Approximate values from a learned model for materials that may not exist (not simulated directly).

Ir [Fm-3m], dilute Os solute by ML-DFT (r2SCAN) -> heat of solution from its element 0.05 eV
MgRh$_8$Au$_2$ [C2/m] by ML-DFT (r2SCAN) -> plasma frequency 3.58 eV
rhombohedral Sb (0001)/tetragonal InGaAs$_2$ (100) [zincblende (110)] interface by ML-r²SCAN+rVV10 with HSE06 band edges (remark: this method failed a lab check) -> electron barrier 0.12 eV
ZnAlSbTe [Pmn2$_1$] by ML-r²SCANh (remark: without LO-TO splitting) -> top optical phonon 328 cm⁻¹